These calculated values have been blurred a little, so none is exact.

Estimated change in electron barrier height (ΔΦ<sub>B</sub>,n) for S in a void on the film side of the a-Ti<sub>0.62</sub>(Si,Ge)0.38/Si<sub>0.5</sub>Ge<sub>0.5</sub> interface (sample 4, site 1, coordinated by 4 Ti, 2 Ge and 1 Si) (approximate HSE06+SOC): about 0.07 eV.
The approximate HSE06+SOC data give the change in electron barrier height (ΔΦ<sub>B</sub>,n) for the sulfur impurity occupying silicon site 2 in plane 3, surrounded by 4 Si, at an amorphous Ti<sub>0.50</sub>Si<sub>0.50</sub> contact on silicon (sample 21) as -0.61 eV.
In the case of the In-on-Si substitution with 7 Ti and 2 Si neighbours in the film of the a-Ti<sub>0.50</sub>Si<sub>0.50</sub>-on-Si contact (site 11, sample 7), the change in electron barrier height (ΔΦ<sub>B</sub>,n) from approximate r2SCAN (VASP, relaxed, spin orbit: False) is about -0.15 eV.
In this work, the change in electron barrier height (ΔΦ<sub>B</sub>,n) for the Sb-on-Si substitution with 7 Ti and 3 Si neighbours in the film of the a-Ti<sub>0.50</sub>Si<sub>0.50</sub>-on-Si contact (site 4, sample 3) at the approximate r2SCAN (VASP, relaxed) level is about 0.08 eV.
We report the approximate r2SCAN (VASP, unrelaxed) change in electron barrier height (ΔΦ<sub>B</sub>,n) for the phosphorus dopant occupying silicon site 3 (surrounded by 4 Si) in atomic plane 5 of wide sample 4 of an amorphous Ti<sub>0.50</sub>(Si,Ge)0.50 contact to Si<sub>0.5</sub>Ge<sub>0.5</sub> as -0.33 eV.
With the approximate r2SCAN (VASP, relaxed, spin orbit: False) functional, the change in electron barrier height (ΔΦ<sub>B</sub>,n) for In-doped a-Ti<sub>0.50</sub>(Si,Ge)0.50/Si<sub>0.5</sub>Ge<sub>0.5</sub> contact sample 3 (dopant on Si site 1, plane 4, coordination: 1 Ge + 3 Si) works out to 0.57 eV.
For reference, the approximate r2SCAN (VASP, relaxed, force limit: 0.01, spin orbit: False) change in electron barrier height (ΔΦ<sub>B</sub>,n) for In for Si in plane 4 (site 1, with 2 Ge and 2 Si as neighbours) at a contact of amorphous Ti0.50(Si,Ge)0.50 on Si0.5Ge0.5, wide sample 7 is about 0.35 eV.
The change in electron barrier height (ΔΦ<sub>B</sub>,n) obtained with approximate r2SCAN (VASP, relaxed) for sample 2 of silicon contacted by amorphous Ti<sub>0.33</sub>Si<sub>0.67</sub> with the Si atom at site 4 of plane 2 (adjacent to 1 Ti and 4 Si) replaced by P is about 0.10 eV.
Result for Al for Si in the film (site 5, with 6 Ti and 3 Si as neighbours) at a contact of amorphous Ti0.50Si0.50 on Si, sample 2, approximate HSE06+SOC level, change in electron barrier height (ΔΦ<sub>B</sub>,n): 0.12 eV.
Entry for Ga for Si in the film (site 5, with 5 Ti and 3 Si as neighbours) at a contact of amorphous Ti0.50Si0.50 on Si, sample 1: approximate r2SCAN (VASP, relaxed) change in electron barrier height (ΔΦ<sub>B</sub>,n) = about -0.03 eV.
Our approximate r2SCAN (VASP, relaxed) estimate of the change in electron barrier height (ΔΦ<sub>B</sub>,n) for the Se-on-Si substitution with 5 Ti and 1 Si neighbours in the film of the a-Ti<sub>0.50</sub>Si<sub>0.50</sub>-on-Si contact (site 6, sample 10) is about -0.11 eV.
Within the approximate r2SCAN (VASP, relaxed) approximation, the change in electron barrier height (ΔΦ<sub>B</sub>,n) for the antimony impurity occupying silicon site 1 in plane 2, surrounded by 4 Si, at an amorphous Ti<sub>0.50</sub>Si<sub>0.50</sub> contact on silicon (sample 1) takes the value about -0.19 eV.
System: Sb for Si in plane 4 (site 1, with 1 Ge and 3 Si as neighbours) at a contact of amorphous Ti0.50(Si,Ge)0.50 on Si0.5Ge0.5, sample 21; functional: approximate r2SCAN (VASP, relaxed, force limit: 0.015, k points: 4, spin orbit: False); change in electron barrier height (ΔΦ<sub>B</sub>,n): -0.6 eV.
According to approximate r2SCAN (VASP, unrelaxed, k points: 4), the change in electron barrier height (ΔΦ<sub>B</sub>,n) for sample 1 of silicon contacted by amorphous Mo<sub>0.33</sub>Si<sub>0.67</sub> with the Si atom at site 2 of plane 1 (adjacent to 2 Mo and 3 Si) replaced by As equals 0.0 eV.
The short answer is that the approximate HSE06+SOC change in electron barrier height (ΔΦ<sub>B</sub>,n) for the C-doped a-Ti<sub>0.50</sub>(Si,Ge)0.50/Si<sub>0.5</sub>Ge<sub>0.5</sub> contact (sample 4, dopant on Ge site 3 in plane 1, next to 4 Ti, 2 Ge and 1 Si) is about -0.10 eV.
Approximate r2SCAN (Ansatz, unrelaxed) change in electron barrier height (ΔΦ<sub>B</sub>,n) for B for Si in plane 3 (site 1, with 4 Si as neighbours) at a contact of amorphous Ti0.33Si0.67 on Si, sample 4: 0.59 eV.
The change in electron barrier height (ΔΦ<sub>B</sub>,n) for B for Si in plane 3 (site 2, with 4 Si as neighbours) at a contact of amorphous Hf0.50Si0.50 on Si, sample 1, according to approximate r2SCAN (Ansatz, on VASP's structure, k points: 4, spin orbit: False), is about 0.5 eV.
